Estimated by a model fitted to DFT

P4<sub>2</sub>/mnm MoO<sub>2</sub>(100)/P2<sub>1</sub>2<sub>1</sub>2<sub>1</sub> As<sub>2</sub>O<sub>5</sub>(101) junction / ML-r²SCAN+rVV10 (remark: this method failed a lab check: work of separation) / work of separation 1.09 J/m²
I4/mmm Bi<sub>2</sub>O<sub>2</sub>Se(103)/Fm-3m Li<sub>2</sub>O(111) junction / ML-r²SCAN+rVV10 / work of separation 0.52 J/m²
I41md NbP(001) on P-3m1 NiTe2(0001) / ML-r²SCAN+rVV10 / work of separation 2.73 J/m²
Fd-3m ZrW<sub>2</sub>(100)/Fm-3m LaSb(100) junction / ML-r²SCAN+rVV10 / work of separation 2.37 J/m²
P4/nmm ZrSiSe(001)/C2/m In<sub>2</sub>Ge<sub>2</sub>O<sub>7</sub>(010) junction / ML-r²SCAN+rVV10 (remark: this method failed a lab check: work of separation) / work of separation 0.51 J/m²
F-43m TiPtSn(110) on Cmcm Ta3N5(001) / ML-r²SCAN+rVV10 / work of separation 2.16 J/m²
Ba(110) in contact with CaSnO<sub>3</sub>(001) / ML-r²SCAN+rVV10 (remark: this method failed a lab check: a work of adhesion's change between two substrates) / work of separation 2.49 J/m²
Pn-3m Ag<sub>2</sub>O(110)/Fm-3m CaF<sub>2</sub>(110) junction / ML-r²SCAN+rVV10 / work of separation 0.94 J/m²